Properties predicted by machine learning for materials that may not exist (not simulated directly):

Q: What does ML-HSE06 give for Ca<sub>3</sub>ZnGe<sub>5</sub>O<sub>14</sub> (No. 150)?
A: The predicted E<sub>g</sub> is 4.84 eV.

Task: estimate the ML-r2SCAN result for the (110) surface of HfPdSi (No. 62).
Answer: ΔE_CO* (r2SCAN) -1.85 eV

Q: What does ML-r2SCAN give for a-HfSiO<sub>4</sub> with a largely disordered Co metal gate (remark: a learned potential made the glass; this method failed a lab check)?
A: The effective work function is 4.56 eV.

Q: What does ML-r2SCAN give for SrZnGa (No. 12)?
A: The electron-phonon resistivity at 300 K is 40.8 μΩ·cm.

Q: What does ML-r²SCAN+rVV10 give for C<sub>9</sub>H<sub>10</sub>N<sub>2</sub>OS (No. 11)?
A: The effective hole mass is 6.4 mₑ.

Task: estimate the ML-HSE06 with spin–orbit coupling result for the Hg<sub>0.5</sub>Cd<sub>0.5</sub>S–GaAs<sub>0.0625</sub>Sb<sub>0.9375</sub> heterointerface (substrate: GaSb(001)) (remark: this method failed a lab check).
Answer: valence band step from GaAs<sub>0.0625</sub>Sb<sub>0.9375</sub> to Hg<sub>0.5</sub>Cd<sub>0.5</sub>S -1.26 eV

Q: What does ML-r²SCAN with HSE06 band edges give for a substitutional F impurity at the Te site in Cu<sub>2</sub>HgSiTe<sub>2</sub>S<sub>2</sub> (No. 5) (at the chemical potential limit most favorable to the defect) (remark: further charges may be stable)?
A: The formation energy with the Fermi level at midgap is 1.17 eV.

Task: estimate the ML-r²SCAN+rVV10 result for single-layer GaTe on a Ni (111) electrode.
Answer: unrelaxed work of separation W<sub>sep</sub> 1.14 J m⁻²